Estimates, from a fitted model

ML-estimated formation enthalpy [eV/atom]:
SF2: -1.43
TeCu5: -0.04
Ge3N2: 0.00
TiZr2: -0.04
MoFe4Ga3O13: -1.94
Fe(AsS2)2: -0.31
CoIn: -0.03
Cd3Gd3AsI9Cl3: -1.36
Y5Sn4: -0.84
RhLa: -0.71
SnGa2Se3S2: -0.68
AlSiMn: -0.33
La2Sn2S7: -1.45
K3BrO4: -1.21
Y2Zn3As4: -0.85
SiGe2 (Pnnm, orthorhombic): -0.04
Nb6B31: -0.32
Ho3Al5: -0.53
CoAu3 (Pm-3m, cubic): 0.10
SbBr5: -0.47
Si2Mn: -0.28
Hg6Cl4O2: -0.63
In0.94Ca0.06Br3: -1.13
Ho2Se3: -2.10
KClO2F2: -1.07
CuCr2Rb2O8: -1.79
B0.95Sb0.05: -0.07
Li2TlS2: -0.99
BiNbF8: -2.80
I2O7: -0.14
Sn3NiCu6Mn4Se14: -0.47
La2ZnSiO6: -3.31